Compound  Theory  Remark  Formation energy E_f [eV/atom]
a-C30H21Hf25N24 (mass density 2.571 g cm⁻³)  ML-r2SCAN+rVV10  a learned potential made the glass  -0.74
amorphous Nb2O5-doped HfO2 (19.8 mol% Nb2O5)  ML-r2SCAN+rVV10  a learned potential made the glass  -3.42
B7Co87Zr6 metallic glass  ML-r2SCAN  a learned potential made the glass  0.05
amorphous Hf45Al22Ca19Ti14 oxynitride with 37% N  ML-r2SCAN+rVV10  a learned potential made the glass  -2.75
B13Cr15Ni72 metallic glass  ML-r2SCAN  a learned potential made the glass  0.06
a-ZnO-SnO2-GeO2-Ga2O3 (37.6 mol% SnO2, 17.3 mol% GeO2 and 1.5 mol% Ga2O3, balance ZnO)  ML-r2SCAN+rVV10  a learned potential made the glass  -1.70
a-SnO2-MgO-ZnO-In2O3 (26.2 mol% MgO, 24 mol% ZnO and 9.3 mol% In2O3, balance SnO2)  ML-r2SCAN+rVV10  a learned potential made the glass  -1.96
a-Al0.79B0.12Ge0.09O1.545  ML-r2SCAN+rVV10  a learned potential made the glass  -2.97
a-Co10N10Ta29Zr51  ML-r2SCAN  a learned potential made the glass  -0.23
a-Ga2O3-B2O3-Ta2O5-SiO2 (24.5 mol% B2O3, 19.8 mol% Ta2O5 and 11.3 mol% SiO2, balance Ga2O3)  ML-r2SCAN+rVV10  a learned potential made the glass  -2.42
amorphous Fe44B30Co16Si10  ML-r2SCAN  a learned potential made the glass  -0.06
amorphous Nb53Si30Ge17 oxide  ML-r2SCAN+rVV10  a learned potential made the glass  -2.69
a-As39Ge32Sb6Se23  ML-r2SCAN+rVV10  a learned potential made the glass  0.02
a-H5Si88Ti7 (mass density 2.501 g cm⁻³)  ML-r2SCAN+rVV10  a learned potential made the glass  0.20
amorphous Fe37Ta37B18C8  ML-r2SCAN  a learned potential made the glass  -0.03
Ni24P5Ti71 metallic glass  ML-r2SCAN  a learned potential made the glass  -0.25
amorphous Nb2O5-doped ZrO2 (15.6 mol% Nb2O5)  ML-r2SCAN+rVV10  a learned potential made the glass  -3.42
amorphous Ta68Hf27Al5 oxide  ML-r2SCAN+rVV10  a learned potential made the glass  -3.21
amorphous Ti58H35C4Co3 at 2.295 g/cm³  ML-r2SCAN+rVV10  a learned potential made the glass  -0.21
a-Se21Si57Te22  ML-r2SCAN+rVV10  a learned potential made the glass  -0.03
a-In17Se32Te51  ML-r2SCAN+rVV10  a learned potential made the glass  -0.16
a-Zr0.67Si0.23Hf0.1O2  ML-r2SCAN+rVV10  a learned potential made the glass  -3.50
a-Al0.64Si0.24Ca0.12OxNy (N/(N+O) = 0.46)  ML-r2SCAN+rVV10  a learned potential made the glass  -2.28
a-Al33P17Se50  ML-r2SCAN+rVV10  a learned potential made the glass  -0.64